Estimates, from a fitted model

Table. ML-estimated bulk modulus [GPa].
Ag₃B₇O₁₂: 88
Ba₀.₉₂Sb₁₀.₈Sn₁.₂Ni₄: 78
CCl2: 8.4
Rh₄Bi₁₂Se: 67
DyCuBi: 71
LiGaH2CO5: 46.1
Sn₂Hg₂VEu: 58
Cr₂CS: 171